ML-r2SCAN gives a largely disordered LaMo gate on ZrO2 (remark: a learned potential made the glass) a work of separation W_sep without relaxation of 4.0 J m⁻².

ML-r2SCAN with HSE06's shift gives amorphous Ti68Ni32 oxynitride with 50% N (remark: a learned potential made the glass; this method failed a lab check) a predicted E_g (Tauc) of 2.8 eV.

ML-HSE06 gives Ba5Si2P6 (P4mm) a predicted bandgap energy of 0.8 eV.

ML-r2SCANh predicts that Al7Zn4GaO16 (P-3) has a ΔE_f of -2.8 eV per atom.

ML-r2SCAN predicts that the Sc-Rh-Zn compound Sc6RhZn2 (P-62m) has a predicted bandgap energy of 0.0 eV.

ML-r2SCAN with hybrid band edges predicts that SiCdO3/InGaAs2 (remark: a learned potential made the glass; this method failed a lab check) has a conduction band offset ΔE_c (positive if lower in InGaAs2) of 1.3 eV.

ML-r2SCAN gives calcium nickel tin nitride (CaNiSnN2) (P4/nmm) a ΔE_f of -0.4 eV per atom.

ML-r2SCAN+rVV10 gives 1L ZrS2 contacted by TiTe2 an ideal work of separation (unrelaxed) of 0.3 J m⁻².

ML-HSE06 predicts that a (010)-oriented surface of manganese indium fluoride (MnInF6) (P-1) (from the bulk band edges) has an E_vac − E_VBM of 9.6 eV.

ML-r2SCAN predicts that VMo5Si4 (C2/m) has a K_0 of 242 GPa.

ML-r2SCAN gives the a-SiO2/a-HfO2 heterostructure with a ternary oxide interlayer of 75 cation% Po and 25 cation% Sr (remark: a learned potential made the glass; this method failed a lab check; the HfO2 is largely crystalline) a ΔV_th of -0.94 V.

ML-r2SCAN predicts that 67WO3–13.6Bi2O3–19.3TeO2 glass (mol%) (remark: a learned potential made the glass) has a static dielectric constant of 17.

ML-r2SCAN+rVV10 gives a (001)-oriented surface of palladium arsenide (PdAs) (Pnma) an electron work function of 4.9 eV.

ML-r2SCAN+rVV10 with HSE06 band edges predicts that Sr3GeO (010) covered by cubic TaN (100) (remark: this method failed a lab check) has a Schottky barrier Φ_n of 0.8 eV.

ML-r2SCAN gives hafnium zirconium silicide (HfZr5Si4) (Amm2) a ΔE_f of -0.9 eV per atom.

ML-r2SCAN+rVV10 predicts that cadmium manganese selenide (CdMnSe2) (P3m1) has a m_h of 1.3 m₀.